non-crystalline Ge–As–Te–Se (15 at.% Ge, 29 at.% As, 20 at.% Te and 36 at.% Se) was studied in ML-r²SCAN+rVV10 (remark: a learned potential made the glass), where its density equals 4.68 g/cm³.